Approximate values from a learned model for possibly hypothetical materials (not simulated directly)

We ran ML-r2SCAN+U and HSE06 on Na2AgMnF8 in #65 and found that its ε_s is 5.36.
When Na6MnF8 in #225 is calculated with ML-r2SCAN+U+rVV10 and HSE06, the ε_s is 5.40.
When SrCoRuO5 in #15 is calculated with ML-r2SCAN+U and HSE06, the ε_s is 34.1.
We ran ML-r2SCAN and r2SCAN+rVV10 on rubidium iodide (RbI) in #186 and found that its ε_s is 4.71.
When BeAlBS4 in #82 is calculated with ML-r²SCAN, the ε_s is 7.4.
We ran ML-r²SCAN on strontium tungstate (SrWO4) in #131 and found that its ε_s is 7.9.
When BiAlSn2O8 in #71 is calculated with ML-r²SCAN, the ε_s is 13.5.
We ran ML-r2SCAN+U+rVV10 and HSE06 on Rb3Cr2Cl9 in #194 and found that its ε_s is 5.61.
When Ca3Ac2O5Se in #123 is calculated with ML-r²SCAN, the ε_s is 28.2.
When C16H12I2 in #166 is calculated with ML-r2SCAN+rVV10 and HSE06, the ε_s is 3.81.
We ran ML-r²SCAN on BaCaLa5TaAu2O15 in #14 and found that its ε_s is 22.8.
We ran ML-r²SCAN on BaCaZn2F8 in #82 and found that its ε_s is 12.9.
We ran ML-r²SCAN on RbMgCl2F in P-1 and found that its ε_s is 6.7.
When BaY2FeSe5 in #140 is calculated with ML-r2SCAN+U and PBEsol+U, the ε_s is 28.2.
When SrBiO2Br in #164 is calculated with ML-r²SCAN, the ε_s is 11.1.
When Al4Ge4Si4AsP3 in #8 is calculated with ML-r2SCAN+rVV10, the ε_s is 11.5.
We ran ML-HSE on AgNiTiNbO6 in #146 and found that its ε_s is 27.4.
When LiBe2ScO4 in #88 is calculated with ML-r²SCAN, the ε_s is 14.1.
We ran ML-r²SCAN on Be2B7N7Te2 in P3 and found that its ε_s is 7.3.
When BaPdTeCl6 in #15 is calculated with ML-r2SCAN and HSE06, the ε_s is 8.8.
We ran ML-r²SCAN on La3AgGeS7 in #26 and found that its ε_s is 16.1.
We ran ML-r2SCAN and r2SCAN+rVV10 on KNaSnGeAs2 in P2/c and found that its ε_s is 13.0.
When Cs4ZnAs2 in #166 is calculated with ML-r2SCAN and r2SCAN+rVV10, the ε_s is 9.0.
We ran ML-HSE on CdPa2PuO8 in #119 and found that its ε_s is 28.2.